Learned estimates of DFT results for materials that may not exist:

Crystal  Space group  Functional  Shear elastic modulus [GPa]
Y5In4Si2Hg2P8  No. 65  ML-DFT-r2SCAN  36.1
La2Cu8Ge4C  I-42m  ML-r²SCAN+rVV10  57
Hg2XeF6  No. 64  ML-DFT-r2SCAN  12.4
Mg4SnB2  I4/mmm  ML-DFT-PBEsol  41.7
SrTiW2O9  P21  ML-DFT-r2SCAN  53
LiCo2Rh3  No. 65  ML-DFT-PBEsol  92
Ag24PdP7Te32  No. 1  ML-r²SCAN+rVV10  10.9
Sr2AlSbO5  No. 10  ML-DFT-r2SCAN  38.7
Pd3Ga2Sn  No. 63  ML-DFT-r2SCAN  40.8
Sr3Mg7AlPt6  No. 107  ML-DFT-r2SCAN  27.1
Sc4TiS8  No. 166  ML-DFT-r2SCAN  38.0
AgPtAuO4  No. 74  ML-DFT-r2SCAN  25.3
Zn3CoTe4  P-4m2  ML-DFT-r2SCAN  24.1
HfZn2SnO6  No. 38  ML-DFT-r2SCAN  66
ScTi5Sb2  No. 115  ML-DFT-r2SCAN  51
Zr2Ni2Cu5  No. 12  ML-DFT-r2SCAN  59
CePd2Ge  No. 62  ML-DFT-r2SCAN  32.7
Hf3TaN2  No. 63  ML-DFT-r2SCAN  130
La6CuSn2  P-62m  ML-DFT-r2SCAN  18.6
Sc5Cu3Ge2Pd5Au5  Amm2  ML-DFT-r2SCAN  46.8
CaNi3(CO3)4  No. 155  ML-r²SCAN+U  44.7
EuGd2CdO5  No. 14  ML-DFT-r2SCAN  49
Mg2NiSn  No. 194  ML-DFT-r2SCAN  44.2
KInS2  No. 140  ML-r²SCAN+rVV10  19.0
Y2NiSn4  No. 38  ML-DFT-r2SCAN  36.6
Mg3CoNi3Ge5Sb5  No. 38  ML-DFT-r2SCAN  41.0
TiMnB  No. 189  ML-DFT-r2SCAN  161
K5Na2ScSi8  No. 61  ML-DFT-r2SCAN  11.2
Ba3Y6Co21Cu4Ir2  No. 187  ML-DFT-r2SCAN  36.3
NASICON-type Ti4Sn(PO4)6  -  ML-DFT-r2SCAN  52
TiRu3Sn2  No. 65  ML-DFT-r2SCAN  98
Tc6Ge2Si  No. 189  ML-DFT-r2SCAN  90